Estimates for ideal, clean interfaces

When P4/mmm CuAu(001) on Cmcm Nb2B3(111) is calculated with ML-predicted r²SCAN+rVV10, the work of separation is 3.46 J/m².

We ran ML-predicted r²SCAN+rVV10 on P-1 Nb2Se9(001) on Pm-3m BaZrO3(100) and found that its work of separation is 0.39 J/m².

We ran ML-predicted r²SCAN+rVV10 on P-6m2 TaN(10-11) on R-3m RbLaO2(10-14) (remark: this method failed a lab check: work of separation) and found that its work of separation is 1.96 J/m².

We ran ML-predicted r²SCAN+rVV10 on lutetium nitride (100) deposited on ε-GaSe (0001) and found that its work of separation is 0.62 J/m².